## rhombohedral GdAuZn4Ge2 in R-3m, #166
ML-r²SCAN results
G-modulus: 31.2 GPa